* RaTcO3 (P63/mmc), at 300 K: ML-r2SCAN phonon thermal conductivity 5.8 W/m-K
* CoCs₃F₈ (I4̄2m): ML-r2SCAN cohesive energy with SOC 3.53 eV/atom